1. Si0.71875Ge0.28125/AlAs0.3125P0.6875 on GaAs0.6875P0.3125(001): ML-HSE06 + spin-orbit coupling (remark: this method failed a lab check) hole barrier from the first layer into the second 0.9 eV
2. amorphous SiO$_{2}$/HfO$_{2}$ gate stack with 75% Ho–25% Ta oxide dipole layer: ML-r2SCAN (remark: a learned potential made the glass; this method failed a lab check; the HfO2 is largely crystalline) threshold shift -0.23 V
3. Ga$_{0.875}$In$_{0.125}$P/AlP$_{0.3125}$As$_{0.6875}$ heterojunction grown on GaAs$_{0.625}$P$_{0.375}$(001): ML-HSE06 + spin-orbit coupling (remark: this method failed a lab check) electron barrier from the first layer into the second -0.3 eV
4. Ti6WO3 [P63/mmc]: ML-r2SCAN bulk modulus 203 GPa
5. Mn$_{2}$S [P4/nmm, tetragonal]: ML-HSE06 estimated band gap 0.0 eV
6. Zr$_{6}$IrP$_{2}$ [P$\bar{6}$2m, hexagonal]: ML-r2SCAN formation energy -1.0 eV/atom
7. cubic CsPbBr$_{3}$(110)/zinc-blende ZnTe(110) interface, coincidence cell 2: ML-r²SCAN+rVV10 with HSE06 band edges valence offset (film less substrate) -0.4 eV
8. Nb$_{3}$Ni–amorphous ZrO$_{2}$ interface: ML-r2SCAN (remark: a learned potential made the glass; this method failed a lab check) effective work function 3.9 eV
9. a-Ge$_{14}$Se$_{57}$Te$_{29}$: ML-r²SCAN with HSE06's shift (remark: a learned potential made the glass; this method failed a lab check) estimated Tauc gap 1.1 eV
10. Tb on InGaP2(001): ML-r2SCAN interface energy -3.7 J/m²
11. Ca$_{2}$La$_{2}$O$_{5}$ [Cmcm, orthorhombic]: ML-r2SCAN formation energy -3.4 eV/atom
12. Ti7Ge16O45(SiO3) [P1]: ML-HSE06 formation energy -2.2 eV/atom